Estimated by a model fitted to DFT

ML-r2SCAN+rVV10 gives hexagonal TiB2 (0001) deposited on rhombohedral Tl2O (0001) (remark: this method failed a lab check: work of separation) an interface separation energy of 1.8 J/m2.
ML-r2SCAN+rVV10 gives Pna21 CdP2(100) on P41212 MgAs4(100) an interface separation energy of 0.8 J/m2.
ML-r2SCAN+rVV10 predicts that orthorhombic Pt2Ge3 (100) deposited on hexagonal Ti2GaC (10-10) has an interface separation energy of 2.4 J/m2.
ML-r2SCAN+rVV10 gives a K (110) coating on PtCoO2 (01−12) (remark: this method has passed no lab check, and failed one on pairs that react) a work of interfacial separation per unit area of 1.2 J/m2.
ML-r2SCAN+rVV10 gives hexagonal WN (10-10) deposited on tetragonal RbAgO (110) (remark: this method failed a lab check: work of separation) an interface separation energy of 0.5 J/m2.
ML-r2SCAN+rVV10 predicts that monoclinic Pt3Si (11-1) deposited on hexagonal SrPd5 (0001) has an interface separation energy of 3.5 J/m2.
ML-r2SCAN+rVV10 gives Fm-3m PbTe(100) on P63/mmc InGaO3(10-12) an interface separation energy of 0.7 J/m2.
ML-r2SCAN+rVV10 predicts that monoclinic Pt6Si5 (001) deposited on γ-Li3PO4 (100) (remark: this method failed a lab check: work of separation) has an interface separation energy of 0.6 J/m2.
ML-r2SCAN+rVV10 gives P-42m AgIn5Se8(001) on Pmmm KAuO2(010) an interface separation energy of 0.4 J/m2.
ML-r2SCAN+rVV10 predicts that orthorhombic Ca2Si (011) deposited on cubic Rb2Te (110) has an interface separation energy of 0.5 J/m2.
ML-r2SCAN+rVV10 predicts that rhombohedral NaRhO2 (0001) deposited on antiperovskite K3OI (100) has an interface separation energy of 1 J/m2.
ML-r2SCAN+rVV10 gives fcc Rh (110) deposited on trigonal CaCd2P2 (10-11) (remark: this method failed a lab check: work of separation) an interface separation energy of 2.9 J/m2.
ML-r2SCAN+rVV10 gives tetragonal W5Si3 (110) deposited on tetragonal Mo5Si3 (101) an interface separation energy of 4.6 J/m2.
ML-r2SCAN+rVV10 predicts that cubic CoSi (111) deposited on orthorhombic Y3Ge4 (001) has an interface separation energy of 2.9 J/m2.
ML-r2SCAN+rVV10 gives tetragonal FePt (001) deposited on B2 YAg (100) an interface separation energy of 3.7 J/m2.
ML-r2SCAN+rVV10 gives tetragonal Nb4O5 (201) deposited on bcc W (110) an interface separation energy of 3.2 J/m2.